1. amorphous gallium-germanium-antimony-selenium (12 at.% Ga, 13 at.% Ge, 19 at.% Sb and 56 at.% Se): ML-r2SCAN+D3 (remark: a learned potential made the glass) energy of formation -0.3 eV per atom
2. amorphous germanium-arsenic-tellurium (21 at.% Ge, 12 at.% As and 67 at.% Te): ML-r2SCAN+D3 (remark: a learned potential made the glass) energy of formation 0.1 eV per atom
3. a-Al21.6Ge19.2O36.1N23.1: ML-r²SCAN (remark: a learned potential made the glass) energy of formation -1.9 eV per atom
4. amorphous As81Y19 oxide: ML-r²SCAN (remark: a learned potential made the glass) energy of formation -2.2 eV per atom
5. a-Si20.6Y12.9Ti3.3O55.7N7.6: ML-r²SCAN (remark: a learned potential made the glass) energy of formation -3.0 eV per atom
6. amorphous Rh47Si39La14 oxide: ML-r²SCAN (remark: a learned potential made the glass) energy of formation -2.5 eV per atom
7. amorphous germanium-silicon-selenium (8 at.% Ge, 4 at.% Si and 88 at.% Se): ML-r2SCAN+D3 (remark: a learned potential made the glass) energy of formation 0.0 eV per atom
8. a-La26.9Si11.1Ti1.6O50.2N10.3: ML-r²SCAN (remark: a learned potential made the glass) energy of formation -3.1 eV per atom
9. amorphous silicon-antimony-sulfur (7 at.% Si, 31 at.% Sb and 62 at.% S): ML-r2SCAN+D3 (remark: a learned potential made the glass) energy of formation -0.3 eV per atom
10. a-Si26.9Ta5.5O67.6: ML-r²SCAN (remark: a learned potential made the glass) energy of formation -2.9 eV per atom
11. amorphous germanium-antimony-tellurium-sulfur (8 at.% Ge, 15 at.% Sb, 13 at.% Te and 64 at.% S): ML-r2SCAN+D3 (remark: a learned potential made the glass) energy of formation -0.1 eV per atom
12. a-Si30.6Nb2.3O67.1: ML-r²SCAN (remark: a learned potential made the glass) energy of formation -2.9 eV per atom
13. amorphous germanium-silicon-arsenic-tellurium (16 at.% Ge, 21 at.% Si, 6 at.% As and 57 at.% Te): ML-r2SCAN+D3 (remark: a learned potential made the glass) energy of formation 0.1 eV per atom
14. amorphous Si66Y18La16 oxynitride with 26% N: ML-r²SCAN (remark: a learned potential made the glass) energy of formation -2.7 eV per atom
15. amorphous As36Se64: ML-r2SCAN+D3 (remark: a learned potential made the glass) energy of formation 0.0 eV per atom
16. amorphous As95Mg5 oxynitride with 27% N: ML-r²SCAN (remark: a learned potential made the glass) energy of formation -1.4 eV per atom
17. amorphous germanium-tellurium-selenium (29 at.% Ge, 46 at.% Te and 25 at.% Se): ML-r2SCAN+D3 (remark: a learned potential made the glass) energy of formation 0.0 eV per atom
18. amorphous Si23Sb15Te62: ML-r2SCAN+D3 (remark: a learned potential made the glass) energy of formation 0.0 eV per atom
19. amorphous Sb9Si11Ga80: ML-r2SCAN+D3 (remark: a learned potential made the glass) energy of formation -0.4 eV per atom
20. amorphous gallium-germanium-arsenic (56 at.% Ga, 11 at.% Ge and 33 at.% As): ML-r2SCAN+D3 (remark: a learned potential made the glass) energy of formation -0.4 eV per atom
21. a-Si27Ti6.3O66.7: ML-r²SCAN (remark: a learned potential made the glass) energy of formation -2.9 eV per atom
22. a-Si25.2Ta7.9O60.2N6.7: ML-r²SCAN (remark: a learned potential made the glass) energy of formation -2.7 eV per atom
23. amorphous gallium-selenium (74 at.% Ga and 26 at.% Se): ML-r2SCAN+D3 (remark: a learned potential made the glass) energy of formation -0.4 eV per atom
24. amorphous As60Mg40 oxynitride with 8% N: ML-r²SCAN (remark: a learned potential made the glass) energy of formation -2.2 eV per atom
25. amorphous Ge46Si11Se43: ML-r2SCAN+D3 (remark: a learned potential made the glass) energy of formation -0.1 eV per atom
26. amorphous silicon-arsenic-antimony-sulfur (3 at.% Si, 15 at.% As, 48 at.% Sb and 34 at.% S): ML-r2SCAN+D3 (remark: a learned potential made the glass) energy of formation -0.1 eV per atom
27. amorphous silicon-antimony-sulfur (9 at.% Si, 14 at.% Sb and 77 at.% S): ML-r2SCAN+D3 (remark: a learned potential made the glass) energy of formation -0.2 eV per atom
28. amorphous arsenic-nitrogen-selenium-sulfur (19 at.% As, 17 at.% N, 53 at.% Se and 11 at.% S): ML-r2SCAN+D3 (remark: a learned potential made the glass) energy of formation -0.1 eV per atom
29. amorphous Ga55Te45: ML-r2SCAN+D3 (remark: a learned potential made the glass) energy of formation -0.3 eV per atom
30. amorphous Ge40Sb13S47: ML-r2SCAN+D3 (remark: a learned potential made the glass) energy of formation -0.1 eV per atom
31. amorphous germanium-silicon-sulfur (53 at.% Ge, 5 at.% Si and 42 at.% S): ML-r2SCAN+D3 (remark: a learned potential made the glass) energy of formation -0.1 eV per atom
32. a-Si28.8Ta3La1.3O66.9: ML-r²SCAN (remark: a learned potential made the glass) energy of formation -3.0 eV per atom